Output of a DFT surrogate (not calculations).

Task: estimate the ML-r²SCAN result for the Y2Si (122) surface [No. 62].
Answer: work function 3.23 eV

Task: estimate the ML-r2SCAN+rVV10 result for Sb2Se3(100) on an orthorhombic BaTiO3(100) substrate (remark: this method failed a lab check).
Answer: work of separation 0.42 J/m²

Q: What does ML-DD-r2SCANH with spin-orbit coupling give for Ag2Ga3CrP2Se4 [No. 115]?
A: The predicted band gap is 0.87 eV.

Task: estimate the ML-r2SCAN+rVV10 result for the Cu3Pt2Lu (20-21) surface [No. 191].
Answer: work function 4.30 eV

Q: What does ML-r2SCAN+rVV10 give for Ba32Te15Se15O2 [P-1]?
A: The predicted band gap is 1.98 eV.

Q: What does ML-r²SCAN give for Ta5MnIr3Rh3 [Immm]?
A: The plasma frequency is 3.80 eV.

Q: What does ML-HSE06 give for Ce on the Ga site (CeGa) in Ga2S3 [No. 9] (remark: further charges may be stable)?
A: The transition level above valence band (+1/0) is 0.64 eV.

Q: What does ML-r2SCAN with HSE06 band edges give for N on O's site in Rb2UO2(P2O7) [Pmmn] (remark: further charges may be stable)?
A: The transition level above valence band (+1/0) is 0.38 eV.